Here, Ta₀.₉₂La₀.₁As₀.₉ has an ML-estimated formation enthalpy of -0.52 eV/atom.